Estimated by a model fitted to DFT

| Formula | Theory | Work of separation (WoS) [J/m²] |
|---|---|---|
| tetragonal VNi3(112) deposited on 3C-Ag(110) | ML-predicted r2SCAN+rVV10 | 2.65 |
| hexagonal Re(0001) deposited on body-centered cubic Li(111) | ML-predicted r2SCAN+rVV10 | 2.5 |